Task: estimate the ML-r2SCAN+rVV10 result for the MoCdTeO<sub>6</sub> bilayer (remark: this method failed a lab check).
Answer: W<sub>sep</sub> 0.55 J/m2